crystal & symmetry & system & method & remark & result \\
\hline
interface between Al3Sc(111) and SiO2(110) (rutile structure) & - & - & ML-r2SCAN+rVV10 with HSE06 band edges & - & Schottky barrier Φn 3.18 eV \\
lanthanum(III) molybdate & P-421m, #113 & - & ML-HSE & - & estimated bandgap 5.26 eV \\
TiGeAlNbO8 & P31, #144 & - & ML-HSE & - & estimated bandgap 4.61 eV \\
BeSr(TeCN)4 & I-4, #82 & - & ML-r²SCAN & - & shear elastic modulus 5.7 GPa \\
B10H16N2As2 & P212121, #19 & - & ML-r2SCAN+rVV10 & - & conduction-band effective mass 3.2 m_0 \\
a-Si6As13S81 & - & - & ML-r2SCAN+D3 & a learned potential made the glass & energy of formation -0.09 eV atom⁻¹ \\
GaAs0.75Sb0.25/Ge heterostructure, coherently strained to (001)-oriented GaAs & - & - & ML-HSE06 + SOC & this method failed a lab check & valence band step from the second layer to the first layer -0.20 eV \\
amorphous SiO2/HfO2 with an oxide layer of 75% Ag and 25% Sm & - & - & ML-r²SCAN & a learned potential made the glass; this method failed a lab check; the HfO2 is largely crystalline & gate threshold voltage shift -0.882 V \\
ScGe4Bi7S20 & Pc, #7 & germanium on the sulfur site & ML-DD-RSH-CAM & further charges may be stable & (0/+) level relative to the valence band maximum 1.58 eV \\
YZr3Ir2 & Fd-3m, #227 & - & ML-r²SCAN & - & heat of formation -0.73 eV atom⁻¹ \\
LiGaSiO4 & Imma, #74 & (1 2 1) face & ML-r²SCAN & - & specific surface energy 1.31 J/m2 \\
Ga3AlAs4 & P-43m & As on Ga's site, in the growth that favours it most & ML-r2SCAN with HSE06 band edges & further charges may be stable & formation energy (EF = Eg/2) 1.56 eV \\
Cu & Fm-3m & dilute Ag solute & ML-r²SCAN & - & enthalpy of solution from the pure element 0.61 eV \\
film of SrTa4O11(11-20) [P6322] on ZnO(10-10) [P63mc] & - & - & ML-r2SCAN+rVV10 & this method failed a lab check & separation work 1.48 J/m2 \\
amorphous Sb11Ge29As8Ga52 & - & - & ML-HSE & a learned potential made the glass & estimated band gap (tail states excluded) 1.66 eV \\
Sc4Pt3Cu & P4/mmm & (110) surface & ML-r²SCAN & - & work function 3.59 eV \\
Li6IrO6 & R-3, #148 & single Li ↔ Ir site swap, charge: 0 & ML-r²SCAN & - & close anti-site pair energy 3.98 eV \\
CaIBr & P-62m & - & ML-r2SCAN+rVV10 & - & conduction-band effective mass 0.80 m_0 \\
Fe4SiC2 & P3m1 & - & ML-r²SCAN & - & estimated bandgap 0.00 eV \\
CaMgP2O7 & P-1 & - & ML-r²SCAN & - & ε_inf 2.69 \\
P63/mmc Ti(0001) on Cmcm Ta3N5(110) & - & - & ML-r2SCAN+rVV10 & this method failed a lab check & separation work 4.01 J/m2 \\
Hf2Ti3SbP2 & P63/mmc, #194 & (10-10) face & ML-r²SCAN & - & work function 4.14 eV \\
Fe2Si3 & Pbcn, #60 & sulfur-for-silicon substitution, at the chemical potential limit most favorable to the defect & ML-r2SCAN with HSE06 band edges & further charges may be stable & formation energy (EF = Eg/2) 1.87 eV \\
Pb2(CrO3)F & P321 & Cr vacancy, in the growth that favours it most & ML-r2SCAN with HSE06 band edges & further charges may be stable & formation energy (EF = Eg/2) 2.21 eV \\
Al2Te5 & C2/c & temperature: 300 & ML-r2SCAN+rVV10 & - & direction-averaged phonon thermal conductivity of the isotopically pure crystal at room temperature from the Boltzmann transport equation with r2SCAN 2.10 W/m-K \\
film of RbGeI3(110) [Pm-3m] on SiB3(100) [Imma] & - & - & ML-r2SCAN+rVV10 & this method failed a lab check & separation work 1.48 J/m2 \\
Fr15Ru5Br12Cl18 & P4/m & - & ML-r2SCAN+rVV10 & - & heat of formation -1.66 eV atom⁻¹ \\
silver indium selenide & P-4m2, #115 & calculated at 300 K & ML-r2SCAN+rVV10 & - & isotopically pure κph 0.85 W/m-K \\
platinum & - & S at infinite dilution & ML-r²SCAN & - & enthalpy of solution from the pure element 1.76 eV \\
CsRb3Th2Br4Cl8 & Pnma, #62 & - & ML-r2SCAN+rVV10 & - & mh* 6.8 m_0 \\
NaAu31S16 & R-3m, #166 & - & ML-r²SCAN & - & static εr 8.4 \\
Li3Y2ScS6 & C2/m, #12 & yttrium vacancy defect & ML-DD-RSH-CAM & further charges may be stable & (0/+) level relative to the valence band maximum 1.19 eV \\